orthorhombic lanthanum indate in Pnma, (100) facet, from the bulk band edges
functional: ML-r2SCAN
ionisation energy: 6.1 eV

Os (0001) bonded to NiGe (111)
functional: ML-r2SCAN+rVV10
remark: this method failed a lab check
work of separation (WoS): 3.7 J m⁻²